A fitted model's guesses:

[ML-r2SCAN+rVV10] AuAlZrTe₂Se (Cmcm): shear modulus of elasticity = 27.8 GPa
[ML-r2SCAN+rVV10] Na₂CdBr₄ (Cmmm): hole effective mass mp* = 2.23 mₑ
[ML-DFT (r2SCAN)] RbH₂PO₄ (RDP) (P2₁): hole effective mass mp* = 15.9 mₑ
[ML-DFT (r2SCAN)] Sn₄AlAu (P4/mmm): incompressibility = 61 GPa
[ML-DFT (r2SCAN)] crystalline Ta₃Ni/amorphous HfSiO₄ gate stack, with 4.5 interfacial O atoms per nm² (remark: a learned potential made the glass): unrelaxed W_sep = 1.94 J m-2
[ML-r2SCAN+rVV10 with HSE06 band edges] zinc-blende BeTe(110)/trigonal Te(101̄0): valence-band offset (film minus the substrate) = -0.59 eV
[ML-r2SCAN with HSE06 band edges] BN (boron nitride) (P6₃mc), native N interstitial, at the defect's most favorable μ limit (remark: further charges may be stable): formation energy ΔEf with the Fermi level at the center of the bandgap = 8.37 eV
[ML-r2SCAN+rVV10 with HSE06 band edges] P-3m1 CaMg2Sb2(0001) on R-3m La2GeI2(0001): valence-band offset (film minus the substrate) = 0.88 eV
[ML-hybrid DFT (HSE06)] Rb4Li3Sc3Al3H6Au5 (Cm): predicted bandgap energy = 0.08 eV
[ML-r2SCAN+rVV10] melt-quenched amorphous Ta₀.₆₆La₀.₃₄O₂.₁₆ (remark: a learned potential made the glass): per-atom formation energy = -3.32 eV per atom
[ML-r2SCAN+rVV10] two-layer Sc₂Se slab (remark: this method failed a lab check): W_sep = 0.396 J m-2
[ML-hybrid DFT (HSE06)] melt-quenched amorphous La₀.₄Al₀.₃₆Ta₀.₂₄O₁.₇₄ (remark: a learned potential made the glass): predicted band gap (tail states included) = 5.27 eV